Estimates for ideal, clean interfaces

At the ML-r2SCAN+rVV10 level, La(0001) (P6₃/mmc) on Ni₂B(211) (I4/mcm) shows a work of interfacial separation of 3.59 J m⁻².
At the ML-r2SCAN+rVV10 level, Co₂Si(100) (Pnma) on Hf₃Ge₂(100) (P4/mbm) shows a work of interfacial separation of 5.53 J m⁻².
At the ML-r2SCAN+rVV10 level, Mo₃B₂(100) (P4/mbm) on RbH(110) (Fm3̄m) (remark: this method failed a lab check: work of separation) shows a work of interfacial separation of 1.56 J m⁻².
At the ML-r2SCAN+rVV10 level, Cmcm SrSn(010) on Pm-3m K3AuO(110) (remark: this method failed a lab check: work of separation) shows a work of interfacial separation of 0.71 J m⁻².
According to ML-r2SCAN+rVV10, V₃Ge(110) (Pm3̄n) on BaTiO₃(100) (P4mm) (remark: this method failed a lab check: work of separation) has a work of interfacial separation of 3.3 J m⁻².
According to ML-r2SCAN+rVV10, Ta₂Ni(211) (I4/mcm) on Ag₂F(011̄1) (P3̄m1) has a work of interfacial separation of 3.21 J m⁻².
At the ML-r2SCAN+rVV10 level, the α-cristobalite-structured SiO₂(001)/Rh(001) interface (remark: this method failed a lab check: a work of adhesion's change between two substrates) shows a work of separation (WoS) of 2.19 J m⁻².
At the ML-r2SCAN+rVV10 level, Cu₂CdSiTe₄(110) (I4̄2m) on BaSiO₃(001) (P2₁2₁2₁) shows a work of interfacial separation of 0.4 J m⁻².
At the ML-r2SCAN+rVV10 level, P63/mmc Sm(0001) on I4/mcm V5Si3(110) shows a work of interfacial separation of 3.32 J m⁻².
According to ML-r2SCAN+rVV10, ZrO₂(111) (Fm3̄m) on ZrGeO₄(112) (I4₁/a) has a work of interfacial separation of 2.72 J m⁻².
According to ML-r2SCAN+rVV10, Fd-3m Bi2Ir2O7(111) on Pm-3m HoHg(100) has a work of interfacial separation of 5.07 J m⁻².
According to ML-r2SCAN+rVV10, ErMg(100) (Pm3̄m) on ZrGe(110) (Pnma) has a work of interfacial separation of 2.47 J m⁻².
At the ML-r2SCAN+rVV10 level, the zinc blende-structured BN(110)/Ca(001) interface (remark: this method failed its lab check) shows a work of separation (WoS) of 1.42 J m⁻².
According to ML-r2SCAN+rVV10, Li(110) on SiC(10−10) (4H structure) (remark: this method failed its lab check) has a work of separation (WoS) of 2.88 J m⁻².
According to ML-r2SCAN+rVV10, CdS(110) (F4̄3m) on Na₂HgO₂(001) (I4/mmm) has a work of interfacial separation of 0.31 J m⁻².
At the ML-r2SCAN+rVV10 level, Co(111) (Fm3̄m) on RuTe₂(100) (Pa3̄) (remark: this method failed a lab check: work of separation) shows a work of interfacial separation of 1.76 J m⁻².
According to ML-r2SCAN+rVV10, the Hf-terminated HfB₂(0001)/Ce(111) interface (remark: this method has passed no lab check, and failed one on pairs that react) has a work of separation (WoS) of 3.1 J m⁻².
At the ML-r2SCAN+rVV10 level, Co₂B(101) (I4/mcm) on RbTmO₂(0001) (R3̄m) (remark: this method failed a lab check: work of separation) shows a work of interfacial separation of 0.45 J m⁻².
At the ML-r2SCAN+rVV10 level, P6/mmm HfB2(0001) on Fm-3m Na2Se(111) (remark: this method failed a lab check: work of separation) shows a work of interfacial separation of 1.12 J m⁻².
According to ML-r2SCAN+rVV10, Ti₂GaN(0001) (P6₃/mmc) on KCl(110) (Fm3̄m) (remark: this method failed a lab check: work of separation) has a work of interfacial separation of 0.56 J m⁻².
According to ML-r2SCAN+rVV10, LaZn₅(0001) (P6/mmm) on NiAl(111) (Pm3̄m) has a work of interfacial separation of 3.23 J m⁻².
According to ML-r2SCAN+rVV10, Ta₂GaC(0001) (P6₃/mmc) on YB₁₂(111) (Fm3̄m) has a work of interfacial separation of 8.09 J m⁻².
At the ML-r2SCAN+rVV10 level, MoO₂(101̄) (P2₁/c) on Bi₄Se₃(0001) (R3̄m) shows a work of interfacial separation of 0.41 J m⁻².
According to ML-r2SCAN+rVV10, PdGa(110) (P2₁3) on Nb₃S₄(101̄0) (P6₃/m) has a work of interfacial separation of 1.68 J m⁻².
According to ML-r2SCAN+rVV10, the Sb₂O₃(100)/Au(001) interface (remark: this method failed a lab check: a work of adhesion's change between two substrates) has a work of separation (WoS) of 0.62 J m⁻².
According to ML-r2SCAN+rVV10, P63/mmc Pt2Si3(10-10) on R-3m NaErS2(10-14) (remark: this method failed a lab check: work of separation) has a work of interfacial separation of 0.94 J m⁻².
According to ML-r2SCAN+rVV10, the quartz-structured SiO₂(0001)/Cu₃Au(111) interface (remark: this method failed a lab check: a work of adhesion's change between two substrates) has a work of separation (WoS) of 0.45 J m⁻².
At the ML-r2SCAN+rVV10 level, Ni₃Se₂(101̄1) (R32) on TaN(100) (Fm3̄m) shows a work of interfacial separation of 1.47 J m⁻².
At the ML-r2SCAN+rVV10 level, Fm-3m Au(100) on Fm-3m KH(100) (remark: this method failed a lab check: work of separation) shows a work of interfacial separation of 0.93 J m⁻².
At the ML-r2SCAN+rVV10 level, TaN(101̄0) (P6̄m2) on Zr₃O(112̄3) (R3̄c) shows a work of interfacial separation of 3.86 J m⁻².
At the ML-r2SCAN+rVV10 level, Mg(0001) (P6₃/mmc) on WSi₂(101) (I4/mmm) shows a work of interfacial separation of 2.2 J m⁻².
At the ML-r2SCAN+rVV10 level, P63/mmc La(0001) on Pm-3m RuAl(111) shows a work of interfacial separation of 4.36 J m⁻².